monolayer ZrNCl on NbS2 by ML-r²SCAN+rVV10 → work of separation without relaxation 0.24 J/m²
1L-phosphorene supported on IrTe2 by ML-r²SCAN+rVV10 → work of separation without relaxation 0.33 J/m²
1L-Bi2Te3 supported on ZrC (100) by ML-r²SCAN+rVV10 → work of separation without relaxation 0.51 J/m²
monolayer WSSe (S side down) on Ni(110) by ML-r²SCAN+rVV10 → work of separation without relaxation 1.49 J/m²
1L-ZrSe2 supported on As (0001) by ML-r²SCAN+rVV10 → work of separation without relaxation 0.30 J/m²
monolayer BiOI on Au(100) by ML-r²SCAN+rVV10 → work of separation without relaxation 0.48 J/m²
1L-TiS3 supported on graphite by ML-r²SCAN+rVV10 → work of separation without relaxation 0.33 J/m²
1L-GaS supported on AuIn2 (111) by ML-r²SCAN+rVV10 → work of separation without relaxation 0.28 J/m²
monolayer WSe2 on Ru(0001) by ML-r²SCAN+rVV10 → work of separation without relaxation 1.30 J/m²
1L-SnS supported on Re (0001) by ML-r²SCAN+rVV10 → work of separation without relaxation 2.66 J/m²
1L-MoS2 supported on HfN (100) by ML-r²SCAN+rVV10 → work of separation without relaxation 1.52 J/m²
1L-α-In2Se3 (octahedral In down) supported on Al (100) by ML-r²SCAN+rVV10 → work of separation without relaxation 4.03 J/m²
1L-Bi2Se3 supported on 1T-TaSe2 by ML-r²SCAN+rVV10 → work of separation without relaxation 0.26 J/m²
1L-WS2 supported on IrTe2 by ML-r²SCAN+rVV10 → work of separation without relaxation 0.30 J/m²
1L-phosphorene supported on RhTe2 by ML-r²SCAN+rVV10 → work of separation without relaxation 0.34 J/m²
1L-MoSe2 supported on TiN (100) by ML-r²SCAN+rVV10 → work of separation without relaxation 0.73 J/m²
1L-Bi2Te3 supported on Ti (0001) by ML-r²SCAN+rVV10 → work of separation without relaxation 3.75 J/m²
1L-WSSe (S side down) supported on Hf (0001) by ML-r²SCAN+rVV10 → work of separation without relaxation 2.71 J/m²
1L-α-In2Se3 (octahedral In down) supported on PdTe2 by ML-r²SCAN+rVV10 → work of separation without relaxation 0.33 J/m²
1L-Sb2Te3 supported on Td-WTe2 by ML-r²SCAN+rVV10 → work of separation without relaxation 0.26 J/m²
1L-GeS supported on V (100) by ML-r²SCAN+rVV10 → work of separation without relaxation 5.96 J/m²
1L-SnO supported on Pd (100) by ML-r²SCAN+rVV10 → work of separation without relaxation 2.52 J/m²
1L-ZrSe2 supported on Sb (01-12) by ML-r²SCAN+rVV10 → work of separation without relaxation 0.36 J/m²
monolayer ZrNCl on TaSe2 by ML-r²SCAN+rVV10 → work of separation without relaxation 0.23 J/m²
monolayer PtSe2 on Sn(101) by ML-r²SCAN+rVV10 → work of separation without relaxation 0.48 J/m²
1L-antimonene supported on Au (110) by ML-r²SCAN+rVV10 → work of separation without relaxation 1.13 J/m²
1L-PbI2 supported on CoSi2 (111) by ML-r²SCAN+rVV10 → work of separation without relaxation 0.25 J/m²
monolayer PdS2 on Sn(101) by ML-r²SCAN+rVV10 → work of separation without relaxation 0.43 J/m²
monolayer BiOCl on Au(111) by ML-r²SCAN+rVV10 → work of separation without relaxation 0.38 J/m²
1L-MoSi2N4 supported on TaC (100) by ML-r²SCAN+rVV10 → work of separation without relaxation 0.48 J/m²
monolayer PtS2 on Ru(0001) by ML-r²SCAN+rVV10 → work of separation without relaxation 2.04 J/m²
1L-ZrSe2 supported on Ag (100) by ML-r²SCAN+rVV10 → work of separation without relaxation 0.85 J/m²